BaPtSi in P2₁3, no. 198 by ML-DFT-r2SCAN → bulk modulus B_0 81 GPa
MoIr₅Pt₃ in P4₂/mcm, no. 132 by ML-DFT-r2SCAN → bare plasma frequency ω_pl 5.6 eV
BeIn₂GeP₄ in I-42m, no. 121 by ML-DD-RSH-CAM with spin-orbit coupling → predicted band gap 1.6 eV
amorphous silicon magnesium oxynitride (Mg/(Si+Mg) = 0.23, N/(N+O) = 0.18) by ML-r2SCAN with HSE06's shift (remark: a learned potential made the glass; this method failed a lab check) → predicted E_Tauc 5.8 eV
amorphous In0.5Ti0.5O1.07N0.46 on GaN by ML-r2SCAN with hybrid band edges (remark: a learned potential made the glass; this method failed a lab check) → conduction band offset ΔE_c (positive if lower in GaN) -0.3 eV
BaNi₄As₂ in Fm-3m, no. 225 by ML-DFT-r2SCAN → ΔH_f -0.4 eV/atom
Ga₂AsP in P-4m2, no. 115, sulfur-for-arsenic substitution, Δμ at the growth limit of lowest defect ΔH_f by ML-r2SCAN with HSE06 band edges (remark: further charges may be stable) → defect formation energy at mid-gap 0.6 eV
La₈Mg₃Fe₂Ag₃ in P4/mmm, no. 123 by ML-DFT-r2SCAN → bulk modulus B_0 40 GPa
Co3Ni4Ge13As in R3 by ML-DFT-r2SCAN → ΔH_f -0.1 eV/atom
amorphous Ta₀.₆₂W₀.₁₇B₀.₂₁ by ML-DFT-r2SCAN (remark: a learned potential made the glass) → mass per unit volume 15.6 g cm⁻³
gallium arsenide/In₀.₃₇₅Al₀.₆₂₅As₀.₁₂₅P₀.₈₇₅ heterostructure on GaAs(110) by ML-HSE06 + spin-orbit coupling (remark: this method failed a lab check) → valence band offset ΔE_v (positive if lower in In₀.₃₇₅Al₀.₆₂₅As₀.₁₂₅P₀.₈₇₅) 0.7 eV
BaCaSn₂O₆ in Pmn2₁, no. 31, pair of Ca_Ba and Ba_Ca antisite defects, charge: 0 by ML-DFT-r2SCAN → energy cost of swapping two nearby atoms 0.1 eV
Pa₄MnV₃(321) surface in Im-3m, no. 229 by ML-DFT-r2SCAN → surface energy per unit area 1.7 J m-2
β-(Al₀.₇₅Ga₀.₂₅)₂O₃/β-Al₀.₂₅In₀.₂₅Ga₁.₅O₃ heterostructure on β-Al₀.₇₅In₀.₂₅GaO₃(010) by an ML model of a dielectric-dependent hybrid + spin-orbit coupling (remark: this method failed a lab check) → valence band offset ΔE_v (positive if lower in β-Al₀.₂₅In₀.₂₅Ga₁.₅O₃) -0.2 eV
bilayer Lu2CCl2 by ML-r2SCAN+rVV10 (remark: this method failed a lab check) → work of adhesion 0.24 J m-2
YEr₄LuAs₃P₃ in P-3m1, no. 164 by ML-DFT-r2SCAN → bulk modulus B_0 91 GPa
Ba₂Sr₄N₃I₃ in P-3m1, no. 164 by ML-DFT-HSE06 → predicted band gap 2.4 eV
corundum-structured gallium oxide (0001) covered by zinc (0001) by ML-r2SCAN+rVV10 with HSE06 band edges → n-type barrier height 1.3 eV
Rh₂GeSb(100) surface in P2₁/m, no. 11 by ML-DFT-r2SCAN → workfunction 4.7 eV
amorphous Sb₀.₄₁S₀.₅₉ by ML-r2SCAN+rVV10 (remark: a learned potential made the glass) → mass per unit volume 4.1 g cm⁻³
ZrIr₃ (100) on ruthenium dioxide (101), coincidence cell 4 by ML-r2SCAN+rVV10 (remark: this method failed a lab check) → interfacial work of separation 3.9 J m-2
In₂WO₆ in P-3m1, no. 164, tungsten self-interstitial, Δμ at the growth limit of lowest defect ΔH_f by ML-r2SCAN with HSE06 band edges (remark: further charges may be stable) → defect formation energy at mid-gap -1.6 eV
C16H8Cl2N6NiO4 in P-1 by ML-r2SCAN+rVV10 → hole eff. mass 6 m0
ZrNb3B4 in R-3m, (01-18) surface by ML-DFT-r2SCAN → E_ads(H) from r2SCAN -1.2 eV